indium(001)–1L germanium monosulfide interface
functional: ML-r2SCAN+rVV10 with HSE06 band edges
remark: this method failed a lab check
n-type Schottky barrier height: 0.8 eV